Estimated by a model fitted to DFT

compound  theory  remark  ideal work of separation [J/m2]
Ti-terminated titanium tin carbide (0001)/platinum (111) interface  ML-predicted r2SCAN+rVV10  this method has passed no lab check, and failed one on pairs that react  6.09
bcc tungsten (100)/dizirconium silicide (001)  ML-predicted r2SCAN+rVV10  -  5.22
I-42d CuAlS2(101) on P-4m2 InGaP2(100) [zincblende (110)]  ML-predicted r2SCAN+rVV10  -  0.94
Mo(110) on KBr(001) (rock salt structure)  ML-predicted r2SCAN+rVV10  this method failed a lab check: a work of adhesion's change between two substrates  0.52
titanium monoselenide (10-10)/potassium tetrachloropalladate(II) (201)  ML-predicted r2SCAN+rVV10  this method failed a lab check: work of separation  0.43
lanthanum hexaboride (111)/lanthanum (001) interface  ML-predicted r2SCAN+rVV10  this method has passed no lab check, and failed one on pairs that react  2.01
Pb(001) on HfO2(210) (polar orthorhombic hafnia structure)  ML-predicted r2SCAN+rVV10  this method failed a lab check: a work of adhesion's change between two substrates  0.63
R-3m KPrO2(10-14) on Fm-3m Na2O(110)  ML-predicted r2SCAN+rVV10  -  0.84
Sr<sub>4</sub>P<sub>2</sub>O (001)/strontium selenide (100)  ML-predicted r2SCAN+rVV10  -  0.61
Ru<sub>7</sub>B<sub>3</sub> (10-10)/boron (01-12)  ML-predicted r2SCAN+rVV10  this method failed a lab check: work of separation  4.48
Fd-3m YRh2(110) on I-42d CuInS2(110)  ML-predicted r2SCAN+rVV10  this method failed a lab check: work of separation  2.43
Ta<sub>2</sub>Te<sub>3</sub> (20-1)/Zr<sub>5</sub>Te<sub>6</sub> (11-20)  ML-predicted r2SCAN+rVV10  -  0.62